Approximate values from a learned model for possibly hypothetical materials:

Compound & Symmetry & Case & Method & Remark & Result \\
\hline
InGaAs (In content 50%)/In0.1875Al0.375Ga0.4375As interface, pseudomorphic on Al0.375Ga0.625As(001) & - & - & ML-HSE06 + SOC & this method failed a lab check & hole barrier from In0.5Ga0.5As into In0.1875Al0.375Ga0.4375As 0.31 eV \\
barium calcium beryllium telluride (BaCa3Be8Te12) & No. 9 & temperature: 300 & ML-r2SCAN+rVV10 & - & lattice contribution to the thermal conductivity at 300 K (directional average, single isotope per element, r2SCAN + BTE) 1.29 W/(m·K) \\
non-crystalline Si0.62Al0.22Ba0.16O0.883N0.565 & - & - & ML-r2SCAN with HSE06's shift & a learned potential made the glass; this method failed a lab check & predicted Tauc gap 4.98 eV \\
MgGe2Se5 & No. 12 & - & ML-HSE06 & - & high-frequency dielectric constant 6.19 \\
strontium fluoride (SrF3) & No. 11 & - & ML-r²SCAN & - & effective hole mass 6.0 m_e \\
Ca5Al2Si4B2As8 & No. 2 & Sn(As) & ML-DD-RSH-CAM & further charges may be stable & (0/-1) charge transition level above the VBM 0.46 eV \\
titanium ditelluride/single-layer MoSSe (Se side down) contact & - & - & ML-r2SCAN+rVV10 & - & unrelaxed work of separation W_sep 0.28 J/m² \\
AlAsSb (Sb content 93.75%)/InAlAs (In content 68.75%) interface, pseudomorphic on GaAs(001) & - & - & ML-HSE06 + SOC & this method failed a lab check & hole barrier from AlAs0.0625Sb0.9375 into In0.6875Al0.3125As 0.61 eV \\
magnesium tin sulfide (Mg2SnS4) & No. 121 & (110)-oriented surface & ML-r2SCAN+rVV10 & - & surface energy σ 0.60 J/m² \\
copper dialuminide (110) (I4/mcm) on top of lanthanum aluminate (11-20) (R-3c) & - & - & ML-r2SCAN+rVV10 & this method failed a lab check & work of interfacial separation 1.45 J/m² \\
amorphous Sb26Si16Te50S8 & - & - & ML-r2SCAN+D3 & a learned potential made the glass & energy of formation (E_form) -0.04 eV atom⁻¹ \\
BIr6Te8(10-11) & No. 148 & - & ML-RPBE & - & E_ads(H) from RPBE -0.25 eV \\
elemental tin (Sn) & No. 229 & isolated Nb solute atom & ML-r²SCAN & - & E_sol relative to the pure solute element 1.51 eV \\
C6H8BaN6O8 & No. 186 & - & ML-r2SCAN+rVV10 & - & G 13.1 GPa \\
BaPt2Zn3 intermetallic & No. 63 & - & ML-r²SCAN & - & plasma frequency 3.49 eV \\
non-crystalline Si0.8La0.13Ta0.07O0.985N0.657 & - & - & an ML model of a learned potential & - & density (d) 3.69 g/cm³ \\
AgHgAsS3 & No. 9 & - & ML-r²SCAN & - & high-frequency dielectric constant 8.2 \\
vanadium nitride (100)/single-layer zirconium disulfide contact & - & - & ML-r2SCAN+rVV10 & - & unrelaxed work of separation W_sep 0.86 J/m² \\
V2O2ClF & No. 87 & - & ML-r2SCAN+U+rVV10 & - & bulk elastic modulus 61 GPa \\
TaNbIn2O8 & P2/c & (001) surface, from the bulk band edges & ML-HSE06 & - & ionization potential (IP) 8.17 eV \\
Rb4GeSi3 & No. 218 & - & ML-r²SCAN & - & predicted VBM–CBM gap 1.68 eV \\
LiBaYS3 & Cmcm & - & ML-r²SCAN & - & high-frequency dielectric constant 4.97 \\
manganese gallium lead fluoride (Mn5Ga2Pb2F18) & No. 143 & - & ML-r²SCAN & - & ΔE_f -2.79 eV atom⁻¹ \\
TaPd2S2 homobilayer & - & - & ML-r2SCAN+rVV10 & this method failed a lab check & interlayer separation energy 0.409 J/m² \\